Estimated by a model fitted to DFT

## SiGe, ordered as zinc blende (the real alloy is random), extra, interstitial Ni atom beside an O_Ge substitution
ML-estimated HSE06 results
remark: shallow levels aren't counted
thermodynamic +2/+1 level above the valence band: 0.1 eV

## monoclinic HfO2 (space group P21/c), nearest-neighbor pair of a molybdenum atom occupying a hafnium site and magnesium substituting for hafnium
surrogate HSE06 results
energy released by the reaction Mg_Hf(-2) + Mo_Hf(-1) → Mg_Hf–Mo_Hf(-3): -0.35 eV

## β-Si3N4, Ba on Si's site next to Hf on Si's site
ML-predicted HSE06 results
remark: shallow levels aren't counted
0/-1 level below the conduction band minimum: 3.8 eV

## wurtzite AlN, W at an Al site beside Fe in place of one Al atom
ML-estimated HSE06 results
binding energy (attraction positive) for Fe_Al(-1) + W_Al(+1) → Fe_Al–W_Al(0): 0.86 eV

## zinc-blende GaAs, O on the As site beside Hf on the Ga site
estimated HSE06 results
remark: shallow levels aren't counted
ε(+2/0) above the valence band maximum: 0.43 eV

## fluorite CeO2, Be on Ce's site next to Se on O's site
ML-predicted HSE06 results
charge-neutral pair binding energy: 2.75 eV

## ZrO2, +1 state of I on the O site paired with a O vacancy, monoclinic
ML-predicted r2SCAN results
rate-limiting migration barrier: 2.72 eV

## cubic BN, interstitial C next to interstitial Fe
ML-estimated HSE06 results
binding energy, neutral complex from neutral partners: 3 eV

## CaF2 (space group Fm-3m), Y migration by the vacancy mechanism, fluorite-type, on Ca's site, paired with a vacancy of Ca, charge -1
ML-predicted HSE06 results
activation energy for migration: 2.71 eV

## diamond cubic Si (space group Fd-3m), Ag on Si's site next to Br on Si's site
estimated HSE06 results
binding energy for Ag_Si(-1) + Br_Si(0) → Ag_Si–Br_Si(-1): 2.3 eV

## zinc-blende BAs, In_B substitutional defect in the first coordination shell of the La-on-B substitution
ML-predicted HSE06 results
binding energy (positive if they attract) (between neutral defects): -0.12 eV

## α-quartz SiO2, C_O-Sc_Si pair
ML-HSE06 results
remark: shallow levels aren't counted
transition level above valence band (+1/0): 3.92 eV

## SiC, F_int in the +1 charge state, 3C
estimated r2SCAN results
diffusion barrier: 2.34 eV

## Hf0.5Zr0.5O2 in hafnia's polar orthorhombic form, with Hf and Zr in alternate (001) planes, 1NN complex of a single Fe interstitial with Cu at an interstitial site
ML-predicted HSE06 results
binding energy when E_F lies at the conduction band's bottom: 0.5 eV

## diamond, Pt_C substitution paired with an oxygen interstitial
ML-predicted HSE06 results
energy lowering upon pairing, Pt_C(-2) + O_i(0) → Pt_C–O_i(-2): 2.6 eV

## alpha-Al2O3 (space group R-3c), complex of Ca substituting for Al and Li replacing an Al atom
ML-estimated HSE06 results
remark: shallow levels aren't counted
-2/-3 charge-state transition energy above the VBM: 2.53 eV

## β-Ga2O3, complex of lutetium substituting for gallium and a C_i interstitial
ML-predicted HSE06 results
remark: shallow levels aren't counted
E(+1/0) − E_VBM: 3.2 eV

## rutile SnO2, complex of one Mg atom in place of a host Sn atom and Ba on the Sn sublattice at nearest-neighbour separation
ML-HSE06 results
energy gain upon Ba_Sn(-2) + Mg_Sn(-2) → Ba_Sn–Mg_Sn(-4): -1.32 eV

## rutile GeO2, F on O's site next to Zr on Ge's site
estimated HSE06 results
binding energy of the pair in charge state +1: 0.17 eV

## InGaZnO4 (space group P2/m), Fe on Zn's site next to interstitial vanadium (V, which isn't a vacancy), an ordered alloy
ML-predicted HSE06 results
remark: shallow levels aren't counted
transition level below conduction band (+3/+2): 1.39 eV

## TiN, Fe(Ti) diffusing via V(Ti), rock-salt
surrogate r2SCAN results
migration energy: 3.31 eV

## Si2N2O (space group Cmc21), complex of W replacing a Si atom and an extra, interstitial N atom
ML-HSE06 results
remark: shallow levels aren't counted
+1/0 ionization level above the VBM: 2.79 eV

## bixbyite Sc2O3, Ba_Sc-Ca_Sc pair
surrogate HSE06 results
neutral complex dissociation energy: 0.9 eV

## rock-salt MgO, complex of boron in place of one magnesium atom and an extra, interstitial iron atom
surrogate HSE06 results
E_B (neutral): 1.99 eV